Machine-learning estimates, not calculations

Task: estimate the ML-r2SCAN+rVV10 result for cubic ScNiSb(110) on orthorhombic Zn₂SnO₄(010) [spinel (110)].
Answer: ideal work of separation 3.05 J m-2

Q: What does ML-r2SCAN+rVV10 give for CuZn(110) on Li₂O(110) (remark: this method failed a lab check: a work of adhesion's change between two substrates)?
A: The ideal work of separation is 1.06 J m-2.

Task: estimate the ML-r2SCAN+rVV10 result for B2 HoMg(100) on orthorhombic SrSn(010).
Answer: ideal work of separation 1.12 J m-2

Q: What does ML-r2SCAN+rVV10 give for L12 NbIr₃(110) on orthorhombic BaB₂Se₆(001) (remark: this method failed a lab check: work of separation)?
A: The ideal work of separation is 2.1 J m-2.

Q: What does ML-r2SCAN+rVV10 give for B₂₇-TiB(001) on cubic HoTl(100)?
A: The ideal work of separation is 3.48 J m-2.

Q: What does ML-r2SCAN+rVV10 give for cubic Ta₃Al₂C(100) on hcp Os(0001)?
A: The ideal work of separation is 4.89 J m-2.

Q: What does ML-r2SCAN+rVV10 give for PbFCl-type NdOCl(001) on rhombohedral CdCN₂(011̄2)?
A: The ideal work of separation is 0.32 J m-2.

Task: estimate the ML-r2SCAN+rVV10 result for cubic LaTe(100) on B2 PrMg(110).
Answer: ideal work of separation 1.02 J m-2

Q: What does ML-r2SCAN+rVV10 give for trigonal MgBr₂(0001) on rhombohedral RbSmSe₂(101̄4)?
A: The ideal work of separation is 0.22 J m-2.

Q: What does ML-r2SCAN+rVV10 give for hexagonal BaAgP(101̄0) on cubic PbTe(100)?
A: The ideal work of separation is 0.73 J m-2.

Q: What does ML-r2SCAN+rVV10 give for hexagonal Hf(101̄1) on tetragonal Ti₅Te₄(110)?
A: The ideal work of separation is 2.27 J m-2.

Q: What does ML-r2SCAN+rVV10 give for hexagonal WN(0001) on tetragonal TiH₂(112)?
A: The ideal work of separation is 3.87 J m-2.

Q: What does ML-r2SCAN+rVV10 give for tetragonal Co₂B(101) on orthorhombic TiSi(210)?
A: The ideal work of separation is 3.84 J m-2.

Task: estimate the ML-r2SCAN+rVV10 result for Pm-3m TbHg(111) on Pm-3m Fe4N(111).
Answer: ideal work of separation 3.45 J m-2

Q: What does ML-r2SCAN+rVV10 give for fcc Pt(111) on tetragonal CuInS₂(103) (remark: this method failed a lab check: work of separation)?
A: The ideal work of separation is 2.35 J m-2.

Task: estimate the ML-r2SCAN+rVV10 result for hcp Os(0001) on monoclinic In₂Ge₂O₇(010) (remark: this method failed a lab check: work of separation).
Answer: ideal work of separation 1.83 J m-2

Q: What does ML-r2SCAN+rVV10 give for Hf(0001) on RuB₂(110) (remark: this method has passed no lab check, and failed one on pairs that react)?
A: The ideal work of separation is 5.38 J m-2.

Q: What does ML-r2SCAN+rVV10 give for cubic Ir(111) on fluorite-type PtIn₂(111)?
A: The ideal work of separation is 2.79 J m-2.

Task: estimate the ML-r2SCAN+rVV10 result for tetragonal Nb₃B₂(100) on cubic GaP(110) (remark: this method failed a lab check: work of separation).
Answer: ideal work of separation 2.66 J m-2

Task: estimate the ML-r2SCAN+rVV10 result for Cd(0001) on Hf-terminated HfB₂(0001) (remark: this method has passed no lab check, and failed one on pairs that react).
Answer: ideal work of separation 3.1 J m-2

Q: What does ML-r2SCAN+rVV10 give for hexagonal TaSi₂(0001) on orthorhombic Si₂N₂O(100) (remark: this method failed a lab check: work of separation)?
A: The ideal work of separation is 2.7 J m-2.

Q: What does ML-r2SCAN+rVV10 give for hexagonal MgB₂(101̄1) on hexagonal CdSe(0001)A (remark: this method failed a lab check: work of separation)?
A: The ideal work of separation is 0.95 J m-2.

Task: estimate the ML-r2SCAN+rVV10 result for orthorhombic NiSi(111) on hexagonal Hf(101̄0).
Answer: ideal work of separation 4.3 J m-2

Task: estimate the ML-r2SCAN+rVV10 result for orthorhombic Sr₃As₄(110) on monoclinic Ga₂O₃(100).
Answer: ideal work of separation 0.74 J m-2